| compound | symmetry | system | theory | remark | result |
|---|---|---|---|---|---|
| CsK2Bi | Fm-3m | (331) surface | ML-r2SCAN+rVV10 | - | surface energy per unit area 0.32 J m⁻² |
| half-Heusler VNiSb | - | single V ↔ Sb site swap, charge: 0 | ML-r2SCAN | - | antisite pair formation energy (nearby sites) 2.55 eV |
| Sr3Ga4SnWN8 | P1 | - | ML-r2SCAN+rVV10 | - | heat of formation -0.71 eV per atom |
| tetragonal TiRh12Al3 | No. 123 | - | ML-r2SCAN | - | estimated band-gap energy 0.00 eV |
| monoclinic RhPdPb | No. 14 | - | ML-r2SCAN | - | plasma energy ħω_p 3.24 eV |
| tetragonal UNi2B2C | No. 139 | - | ML-r2SCAN | - | heat of formation -0.44 eV per atom |
| PbTi0.5Zr0.5O3–PbHf0.5Zr0.5O3 heterointerface grown on SrTiO3(001) | - | - | an ML model of a dielectric-dependent hybrid + spin-orbit coupling | this method failed a lab check | band offset CBM(PbZr0.5Hf0.5O3) − CBM(PbZr0.5Ti0.5O3) -0.14 eV |
| monoclinic V7PtO19 | No. 7 | v_Pt migration, ion charge: 3, path: the easiest | ML-r2SCAN+U on a learned potential's paths | - | activation energy for migration 2.19 eV |
| a-Al2O3-SiO2 (38.7 mol% SiO2, balance Al2O3) | - | - | ML-r2SCAN | a learned potential made the glass | estimated Eg including tail states 4.31 eV |
| Y2Al21Cr3Hg32 | R-3m | (01-15) surface | ML-r2SCAN | - | workfunction 4.16 eV |
| amorphous P16Se84 | - | - | ML-r2SCAN+rVV10 | a learned potential made the glass | Young's modulus 12.8 GPa |
| amorphous Fe56Co21B19Hf4 alloy | - | - | ML-r2SCAN | a learned potential made the glass | density 8.15 g/cm³ |